Surrogate-model predictions for real and hypothetical materials (not calculations).

[ML-RPBE] SrHf2O5 in Immm, (123) surface: hydrogen adsorption energy calculated with the RPBE functional = 1.07 eV